Rough figures, taken from calculations and perturbed at random.

Note on Fe dissolved in Co (hcp) at 500 K: free energy of solute segregation to grain boundaries with approximate r²SCAN is about -0.2 eV.
Density functional theory with approximate HSE06 puts the transition level ε(2-/3-) measured down from the CBM for Ca substituting for Hf complexed with W substituting for Hf (Ca_Hf–W_Hf) in monoclinic hafnium oxide at 0.3 eV.
Question: For In substituting for Ga complexed with a vacant Ga site (In_Ga–Vac_Ga) in gallium arsenide (GaAs) (remark: In_Ga–v_Ga can rearrange into a lower defect), what is the transition level ε(2-/3-) measured from the VBM in approximate r²SCAN? Answer: 0.07 eV.
What does approximate r²SCAN give for the segregation energy E_seg from the Si0.5Ge0.5 interior of H as an interstitial at the interface of Si0.5Ge0.5 on Si(111) (1.95×10¹⁴ per cm²) (remark: the alloy is an ordered stand-in)? about 0.02 eV.
In the case of hexagonal NbN (10-10) on a rhombohedral CaCN2 (01-12) substrate (remark: this method failed a lab check: a barrier's change between two metals on one substrate), the n-type Schottky barrier from approximate r2SCAN+rVV10 with HSE06 band edges is 2.89 eV.
We report the approximate r²SCAN E_mig within the (0 0 1) plane for migration of the Fe interstitial in hexagonal lanthanum oxide (q = +3, unpaired electrons: 5) (remark: The lowest form's or the saddle's largest moves, in the smaller cell and then in HSE06, add up to over 0.8 Å, so HSE06's value is less sure) as 1.02 eV.
Q: What is the approximate r²SCAN energy of the lowest-lying structure found with net charge 0 and pair distance 4.26 Å, referenced to the closest pair for F substituting for O complexed with Ga substituting for Sn (F_O–Ga_Sn) in cassiterite (tin dioxide)? A: 0.60 eV.
For reference, the approximate r²SCAN migration barrier for 3D percolation for Vac_Zn-mediated Sn_Zn diffusion in zinc-blende ZnS (q = 0) is 1.30 eV.
Using approximate HSE06, we find that the pairing energy (EF at the VBM, energy released on pairing) for Hf substituting for Al complexed with Sr substituting for La (Hf_Al–Sr_La) in rhombohedral lanthanum aluminate is 0.0 eV.
In this work, the free energy of solute segregation to grain boundaries for Al alloyed with Ba (T = 450 K) at the approximate r²SCAN level is -2.6 eV.
The approximate r²SCAN functional places the maximum saddle-point energy of jumps in which the solute moves for Vac_Rh-mediated Ag_Rh diffusion in rhodium (Rh) at 0.8 eV.
We report the approximate r²SCAN partition energy E_part (in Al0.5Ga0.5As − in GaAs) for O replacing As at the interface between Al0.5Ga0.5As and the GaAs(001) substrate (1.56 x 10^14 cm^-2) as -1.05 eV.
The approximate r²SCAN prediction for the pairing energy (Al_Hf (q = -1) + Nb_Hf (q = -1) → (Al_Hf-Nb_Hf) (q = -2), energy released on pairing) of Al substituting for Hf complexed with Nb substituting for Hf (Al_Hf–Nb_Hf) in monoclinic hafnium oxide (P21/c, monoclinic) is about -0.3 eV.
Approximate HSE06 + SOC VBM of the first layer relative to the second layer for a GaAs0.625P0.375/Al0.875Ga0.125P heterostructure (substrate: GaAs(001)): 0.93 eV.
In approximate HSE06 + SOC, the ΔΦBn associated with a-Ti0.50Si0.50/Si (contact sample 15, dopant: Sn_Si, plane 3, site 4, NN: 4 Si) is -0.04 eV.
According to approximate r2SCAN (VASP, relaxed), the ΔΦBn for a-Ti0.62(Si,Ge)0.38/Si0.5Ge0.5 contact sample 4 with B incorporated on Ge site 4 (layer 1, neighbouring atoms: 5 Ti, 1 Ge, 1 Si) equals about 0.0 eV.
For F substituting for O complexed with a vacant Hf site (F_O–Vac_Hf) in monoclinic hafnium oxide (remark: the host may rearrange around F_O–v_Hf(+2); a lower state of F_O–v_Hf(+2) may be missing; v_Hf(+1) can rearrange into a lower defect; the host may rearrange around v_Hf(+1); a lower state of v_Hf(+1) may be missing), we find the approximate HSE06 pairing energy (F_O (q = +1) + Vac_Hf (q = +1) → (F_O-Vac_Hf) (q = +2), energy released on pairing) to be 0.1 eV.
